Estimates, from a fitted model

Columns: ML-estimated phonon thermal conductivity [W/m·K]; ML-estimated temperature of fusion [K]; ML-estimated bulk modulus [GPa]; ML-estimated thermal conductivity κ [W/(cm K)]
Na2Ce2ReSe5S: 1.30 1264 39 0.009
Ca2GeS3.6Se0.4: 1.46 1423 45 0.015
AlSb2Te: 3.05 1001 39 0.032
TbP2N2: 11.4 1752 120 0.079
SrSn2Bi2 (P-3m1): 1.38 790 41 0.08
AlVCu2 (Fm-3m): 8.2 1334 140 0.22
NiBa0.05Ca0.95P: 5.4 1500 90 0.20
LaAsS: 3.70 1896 80 0.021
AgS2: 1.06 857 59 0.09
Sn2B2Te5: 1.17 864 29 0.012
Al0.94Ga0.06As: 35.2 1772 74 0.28
Mg2NbBi2: 1.96 1173 53 0.023
Mn3CuGe: 4.74 1236 100 0.10
AgBiO2: 3.16 1201 63 0.018
Sr0.2Ta0.81Co0.8Sb: 3.78 1667 130 0.042
CaCd0.75Zn1.25Sb2: 1.45 1164 48 0.018
Cr0.25Mn0.75P: 11.7 1440 130 0.09
Ca0.92Co4Sb11.5584N0.4816: 2.00 1123 90 0.023
Cr3B: 25.4 2047 250 0.29
Sr2ZnP2 (P63/mmc): 2.35 1567 52 0.021
Sb2BeAs4Zn6Sn: 2.86 1064 62 0.021
ZrCo0.96Ir0.04In: 5.1 1508 130 0.050
bismuth monoxide (BiO): 2.50 1064 72 0.17
YV3SnTe7 (P-3m1): 1.22 1309 47 0.009
InCuSb6: 1.67 637 49 0.029
ScInS3: 3.70 1428 46 0.026
Li3Sb5Pt (P63/mcm): 1.49 970 53 0.09
La3Pr(RbB)8: 1.97 1006 17 0.051
Ge0.8Sn0.2Bi3SbTe7: 0.51 807 37 0.0068
Ti0.29Hf0.71Te2: 2.25 1512 29 0.017
ZnBi4Sn2S9: 0.73 1020 43 0.0068
Yb0.94Fe3.9Cr0.1Sb12.07: 1.22 1136 90 0.015